Estimates, from a fitted model

# ML-estimated Debye temperature Θ_D [K]; ML-estimated modulus of compression [GPa]
Pb0.1Sn0.91Se0.09Te0.9 = 192 39.0
PtB12 (Fm-3m) = 877 234
GdCoSn = 275 91
Ho2Co15B9 = 550 222
CeCu1.69Al10.31 = 426 90
H0.8Rb1.2MoO4 = 220 22.3
K2Mg5Ge3 = 330 35.3
Rb(VSe)2 = 218 37.5